Estimates for ideal, clean interfaces

1. film of face-centered cubic Pt(110) on orthorhombic Cu₂GeTe₃(010): ML-r²SCAN+rVV10 work of separation 2.3 J/m²
2. Ti(0001) on HfSiO4(101) (zircon structure): ML-r²SCAN+rVV10 (remark: this method failed a lab check: a work of adhesion's change between two substrates) work of separation 2.4 J/m²
3. film of tetragonal MnPd(101) on cubic LaNi₂(100): ML-r²SCAN+rVV10 work of separation 3 J/m²
4. film of orthorhombic CaTi₂O₄(001) on body-centered cubic Mo(100): ML-r²SCAN+rVV10 work of separation 2.7 J/m²